The following values are all machine-learning estimates of the named functional's results, rather than calculations or measurements. Some random noise has been added.

The ML-predicted HSE06 data give the pair binding energy (energy of the isolated neutral defects minus that of the neutral pair) for the Al interstitial and Mg on the Cd sublattice in adjacent positions in the CdTe (F-43m) lattice as about 0.5 eV.
Question: For an empty S lattice site adjacent to Au occupying one W site in monolayer WS2, what is the pair binding energy (energy of the isolated neutral defects minus that of the neutral pair) in ML-predicted HSE06? Answer: about 1.96 eV.
The pair binding strength (energy by which the neutral pair lies below its separate neutral constituents) obtained with ML-predicted HSE06 for the nearest-neighbour pair of one Ti atom adsorbed on the sheet and substitutional As on the S site in monolayer MoS2 is about 1.78 eV.
The entry for a defect pair in BN (P63/mmc) with the Nb_i defect next to a single Pt atom replacing B records the ML-predicted HSE06 defect binding energy (pair and separate parts all uncharged, positive means bound) as about 3.8 eV.
Entry for the first-neighbour pair formed by the Sb_O substitutional defect and Nb at an interstitial site in bixbyite Sc2O3: ML-predicted HSE06 pairing energy (isolated neutral defects minus neutral pair, positive if bound) = about 3.5 eV.
For one Cu atom in an interstitial position paired with S at an interstitial site at nearest-neighbour distance in rutile TiO2 (remark: all defects neutral), the binding energy at the ML-predicted HSE06 level of theory is 1.5 eV.
In ML-predicted HSE06, the binding energy (drop in energy from two distant neutral defects to one neutral pair) associated with substitutional vanadium on the Si site directly beside Au occupying one Si site in Si3N4 (P63/m) is 4.6 eV.
The ML-predicted HSE06 data give the pairwise binding energy for 3C-SiC with the Bi-on-Si substitution sitting right next to interstitial Hf (remark: all defects neutral) as 0.4 eV.
The ML-predicted HSE06 number for the pairwise binding energy of one Ag atom in place of a host Zr atom adjacent to substitutional Mo on the Zr site in monoclinic ZrO2 (remark: all defects neutral) is about 1.7 eV.
With the ML-predicted HSE06 functional, the complex binding energy (sum of the two neutral formation energies minus that of the neutral pair) for a pair of adjacent defects in AlN comprising Nb substituting for Al and H at an interstitial site works out to about 1.2 eV.
ML-predicted HSE06 puts the pair stabilization energy (energy saved by combining two neutral defects into a neutral complex) for the Ni adatom and a single Li adatom side by side in monolayer MoS2 at 1.0 eV.
Going by ML-predicted HSE06, the defect-pair binding energy (all species neutral, positive for attraction) for Pt substituting for Si directly beside substitutional Ta on the Si site in 3C-SiC should be 2.07 eV.
